{"compound": "Li4NI", "space_group": "R-3m", "method": "ML-r²SCAN", "effective mass of a hole (m*_h) [m0]": 2.0}
{"compound": "GaLaTeO6", "space_group": "P21/m", "method": "ML-r²SCAN", "effective mass of a hole (m*_h) [m0]": 5}
{"compound": "Sc4Ag3NaS8", "space_group": "C2", "method": "ML-r²SCAN+rVV10", "effective mass of a hole (m*_h) [m0]": 0.6}
{"compound": "NbFrCl6", "space_group": "C2/c", "method": "ML-r²SCAN+rVV10", "effective mass of a hole (m*_h) [m0]": 6}
{"compound": "CaSiF6", "space_group": "R-3", "method": "ML-r²SCAN", "effective mass of a hole (m*_h) [m0]": 15}
{"compound": "Tl3Pb2C3O9I", "space_group": "C2/m", "method": "ML-r²SCAN", "effective mass of a hole (m*_h) [m0]": 2.1}
{"compound": "Sb2S3", "space_group": "P63cm", "method": "ML-r²SCAN+rVV10, without spin-orbit coupling, averaged at 300 K, over all directions", "average hole effective mass [m0]": 0.9}
{"compound": "Rh3In3V2O14", "space_group": "C2/c", "method": "ML-r²SCAN", "effective mass of a hole (m*_h) [m0]": 3.1}
{"compound": "NaV3H2Sn3O12", "space_group": "C2/c", "method": "ML-r²SCAN+U", "effective mass of a hole (m*_h) [m0]": 11}
{"compound": "Dion–Jacobson Ta2LaCsO7", "method": "ML-r²SCAN", "effective mass of a hole (m*_h) [m0]": 3.1}
{"compound": "Sn2HfSr9N10", "space_group": "Cm", "method": "ML-r²SCAN", "effective mass of a hole (m*_h) [m0]": 4}
{"compound": "K10SnP4O16", "space_group": "P1", "method": "ML-r²SCAN+rVV10", "effective mass of a hole (m*_h) [m0]": 14}